# A fitted model's guesses for materials that may not exist

We ran ML-r2SCAN+rVV10 with HSE06 band edges on Mg on Zn's site in MgZnS2 (space group P-4m2) (in the growth that favours it most) (remark: further charges may be stable) and found that its defect formation energy with EF halfway between the VBM and CBM is -0.02 eV.